Surrogate-model predictions

* silicon carbide in P63mc, no. 186, Si-vacancy-assisted migration of Si-site Cu, 4H, q = -1: surrogate r²SCAN migration barrier 3.64 eV
* gallium nitride in P63mc, no. 186, Ga-vacancy-assisted migration of Ga-site Zr, wurtzite, q = -2: ML-predicted HSE migration barrier 2.44 eV
* aluminum arsenide in F-43m, no. 216, interstitial Ta (Ta(i)) diffusion, zinc-blende, q = +1: surrogate r²SCAN migration barrier 1.77 eV